# Learned estimates of DFT results (not calculations)

When Ca3Pt8Au in R3m is calculated with ML-r²SCAN, the G-modulus is 66 GPa.
When Ba2LaNa5O6 in C2/m is calculated with ML-r²SCAN, the G-modulus is 37.2 GPa.